Estimated by a model fitted to DFT

surrogate HSE06 predicts that the first-neighbour pair formed by I on the Te sublattice and one I atom in place of a host Te atom in zinc-blende CdTe has a binding energy, neutral complex from neutral partners of -0.21 eV.
ML-estimated r2SCAN gives Cr in interstitial configuration [+2] in BAs (space group F-43m) (zinc-blende) an activation energy for migration of 2.06 eV.
ML-estimated r2SCAN predicts that the C interstitial with charge +4 in garnet Y3Al5O12 has a hopping barrier for long-range diffusion of 1.44 eV.
estimated HSE06 predicts that the Ge vacancy and a vacant Ge site on neighbouring sites in rutile GeO2 (remark: shallow levels aren't counted) has a location of ε(-3/-4) above the valence band edge of 2.27 eV.
ML-predicted HSE06 gives a complex of a boron atom occupying an aluminum site and oxygen on the nitrogen site in wurtzite AlN (remark: shallow levels aren't counted) a ε(+1/-1) above the valence band maximum of 5.05 eV.
ML-estimated HSE06 gives one C atom in an interstitial position with the C-on-Si substitution as its nearest neighbour in beta-Si3N4 (space group P63/m) a pair binding energy (C_Si(0) + C_i(0) → C_Si–C_i(0)) of 2.98 eV.
ML-predicted HSE06 gives the F-on-O substitution directly beside Cu substituting for Ga in β-Ga2O3 (remark: shallow levels aren't counted) a ε(+1/0) measured down from the conduction band edge of 2.99 eV.
ML-predicted HSE06 gives an interstitial Cr atom as a nearest neighbour of Te occupying one O site in alpha-Al2O3 (space group R-3c) a binding energy with pair and constituents neutral of 0.66 eV.